{"formula": "F9 Na1 Pb3 Pd1", "sg": "C2/c", "xc": "ML-r2SCAN", "electron effective mass m* [mₑ]": 11}
{"formula": "FeAl2S4", "sg": "C2/m", "case": "at 300 K", "xc": "ML-r2SCAN+rVV10", "κ_lat without phonon-isotope scattering [W m-1 K-1]": 4}
{"formula": "Sc7 Ti1", "sg": "Fm-3m", "case": "(110) facet", "xc": "ML-r2SCAN", "electron work function [eV]": 3.3}
{"formula": "Au2 Sr4 Zn3", "sg": "C2/m", "xc": "ML-r2SCAN", "intraband plasma frequency [eV]": 3.4}
{"formula": "Cd6 Cr2 Hf3 Ta1", "sg": "Cmm2", "xc": "ML-r2SCAN", "compression modulus [GPa]": 93}
{"formula": "Rh(111) on TiO2-ended BaTiO3(001) (cubic perovskite structure)", "xc": "ML-r2SCAN+rVV10", "remark": "this method failed a lab check", "work of separation [J/m²]": 1.9}
{"formula": "ordered W₀.₅Mo₀.₅O₂", "sg": "I4₁md", "xc": "ML-HSE06", "formation energy from the elements [eV atom⁻¹]": -1.9}
{"formula": "a-B₀.₅Zr₀.₅O₁.₀₇N₀.₄₆ on a 3C-SiC substrate", "xc": "ML-r2SCAN with hybrid band edges", "remark": "a learned potential made the glass; this method failed a lab check", "conduction band offset (CBO, the insulator relative to the semiconductor) [eV]": 1.9}